Ta4Cr3Mn (space group P4/mmm) | ML-DFT (r2SCAN) | heat of formation: 0.03 eV per atom
CdZnAsDy (space group P2_12_12_1) | ML-DFT (r2SCAN) | heat of formation: -0.68 eV per atom
YGa2Al2 (space group I4/mmm) | ML-DFT (r2SCAN) | heat of formation: -0.44 eV per atom
Mg4Ga3Si (space group Pmc21) | ML-DFT (r2SCAN) | heat of formation: -0.10 eV per atom
Ca4As6O19 (space group I23) | ML-DFT (r2SCAN) | heat of formation: -2.02 eV per atom
Ga2Mg3Si (space group Fmmm) | ML-DFT (r2SCAN) | heat of formation: -0.03 eV per atom
SrLaYTe2S2 (space group P-3m1) | ML-r²SCAN+rVV10 | heat of formation: -2.16 eV per atom
W4Al17 (space group C2/c) | ML-DFT (r2SCAN) | heat of formation: -0.15 eV per atom
CaGe2O3 (space group Pnma) | ML-hybrid DFT (HSE06) | heat of formation: -1.82 eV per atom
Ca2ScNiCl4 (space group Amm2) | ML-DFT (r2SCAN) | heat of formation: -1.96 eV per atom
In3Pd7Mg4 (space group Immm) | ML-DFT (r2SCAN) | heat of formation: -0.65 eV per atom
Y6Si2PTe3 (space group C2/m) | ML-r²SCAN+rVV10 | heat of formation: -1.49 eV per atom